Surrogate-model predictions

With ML-estimated r2SCAN+rVV10, we obtain for V(110) on Zr-terminated ZrB$_2$(0001) (aluminium diboride type) (remark: this method has passed no lab check, and failed one on pairs that react) a work of separation of 4.44 J/m2.

Calculations on a Pt(100)/V$_3$Sb(110) stack with ML-estimated r2SCAN+rVV10 yield a work of separation of 6.77 J/m2.

With ML-estimated r2SCAN+rVV10, we obtain for Be(0001) on YB$_6$(111) (calcium hexaboride type) (remark: this method has passed no lab check, and failed one on pairs that react) a work of separation of 2.44 J/m2.

Calculations on a LuIr$_2$(100)/ScSi(111) stack with ML-estimated r2SCAN+rVV10 yield a work of separation of 3.64 J/m2.

Calculations on a ScNiSb(110)/CaSe(100) stack with ML-estimated r2SCAN+rVV10 yield a work of separation of 0.69 J/m2.

Calculations on a HfIr$_3$(100)/NdGa$_2$(10$\bar{1}$1) stack with ML-estimated r2SCAN+rVV10 yield a work of separation of 4.49 J/m2.

With ML-estimated r2SCAN+rVV10, we obtain for a ScN(100)/cubic CdS(110) stack a work of separation of 0.54 J/m2.

Calculations on a Ni$_3$P(101)/Mo(110) stack with ML-estimated r2SCAN+rVV10 yield a work of separation of 4.46 J/m2.

Calculations on Pm-3m ZrRu(100) on I4/mcm CoSn2(101) with ML-estimated r2SCAN+rVV10 yield a work of separation of 3.64 J/m2.

Calculations on a NiSi$_2$(111)/CaI$_2$(0001) stack with ML-estimated r2SCAN+rVV10 (remark: this method failed a lab check: work of separation) yield a work of separation of 0.27 J/m2.

With ML-estimated r2SCAN+rVV10, we obtain for an Ir$_3$Si(001)/bcc W(110) stack a work of separation of 6.68 J/m2.

Calculations on Cu(001) on VSi$_2$(11$\bar{2}$1) (C40 type) with ML-estimated r2SCAN+rVV10 (remark: this method has passed no lab check, and failed one on pairs that react) yield a work of separation of 3.09 J/m2.

With ML-estimated r2SCAN+rVV10, we obtain for I-43d Y2C3(100) on P-6m2 WC(10-10) a work of separation of 2.97 J/m2.

Calculations on a HfTe$_2$(0001)/NiCl$_2$(0001) stack with ML-estimated r2SCAN+rVV10 (remark: this method failed a lab check: work of separation) yield a work of separation of 0.23 J/m2.

Calculations on hexagonal Ru7B3 (0001) deposited on rhombohedral BaSnF6 (11-20) with ML-estimated r2SCAN+rVV10 (remark: this method failed a lab check: work of separation) yield a work of separation of 0.7 J/m2.

Calculations on a Hf$_5$Si$_3$(10$\bar{1}$0)/ZrW$_2$(110) stack with ML-estimated r2SCAN+rVV10 yield a work of separation of 6.17 J/m2.

With ML-estimated r2SCAN+rVV10, we obtain for a ZnV$_2$O$_6$(001)/MgSiN$_2$(100) stack a work of separation of 1.56 J/m2.

Calculations on a Fe$_4$N(110)/ScSe(100) stack with ML-estimated r2SCAN+rVV10 yield a work of separation of 1.99 J/m2.

With ML-estimated r2SCAN+rVV10, we obtain for a TaN(11$\bar{2}$0) (P$\bar{6}$2m)/tetragonal GeO$_2$(100) stack (remark: this method failed a lab check: work of separation) a work of separation of 1.82 J/m2.

Calculations on a ThRh$_3$(100)/KF(100) stack with ML-estimated r2SCAN+rVV10 (remark: this method failed a lab check: work of separation) yield a work of separation of 0.46 J/m2.

With ML-estimated r2SCAN+rVV10, we obtain for an InP(100)/RbHoO$_2$(0001) stack a work of separation of 0.42 J/m2.

With ML-estimated r2SCAN+rVV10, we obtain for Pd(111) on CaTiO3(100) (orthorhombic perovskite structure) (remark: this method failed a lab check: a work of adhesion's change between two substrates) a work of separation of 1.08 J/m2.

Calculations on a Ru(10$\bar{1}$1)/Ge$_4$As$_2$Te$_7$(0001) stack with ML-estimated r2SCAN+rVV10 (remark: this method failed a lab check: work of separation) yield a work of separation of 2.09 J/m2.

With ML-estimated r2SCAN+rVV10, we obtain for a CaI$_2$(0001)/Pd$_3$P$_2$S$_8$(0001) stack a work of separation of 0.11 J/m2.

Calculations on a SrPd$_2$(111)/Ta$_2$C(01$\bar{1}$1) stack with ML-estimated r2SCAN+rVV10 yield a work of separation of 2.3 J/m2.

With ML-estimated r2SCAN+rVV10, we obtain for an OsAl$_2$(001)/AlGaN$_2$(010) [wurtzite (10-10)] stack a work of separation of 2.77 J/m2.

With ML-estimated r2SCAN+rVV10, we obtain for Pm-3m SrHg(110) on P6/mmm YB2(11-20) a work of separation of 2.14 J/m2.

With ML-estimated r2SCAN+rVV10, we obtain for a Ga(001)/Sr$_2$NI(11$\bar{2}$0) stack (remark: this method failed a lab check: work of separation) a work of separation of 1.1 J/m2.

With ML-estimated r2SCAN+rVV10, we obtain for a Ni$_3$Se$_2$(10$\bar{1}$1)/AgCl(100) stack (remark: this method failed a lab check: work of separation) a work of separation of 0.69 J/m2.

With ML-estimated r2SCAN+rVV10, we obtain for a NbAs(103)/ScB$_2$(11$\bar{2}$0) stack a work of separation of 2.57 J/m2.

Calculations on a Sr$_3$P$_4$(100)/Lu$_2$Si$_2$O$_7$(110) stack with ML-estimated r2SCAN+rVV10 yield a work of separation of 0.87 J/m2.

With ML-estimated r2SCAN+rVV10, we obtain for a TaN(11$\bar{2}$0) (P$\bar{6}$m2)/YCo$_5$(0001) stack a work of separation of 4.04 J/m2.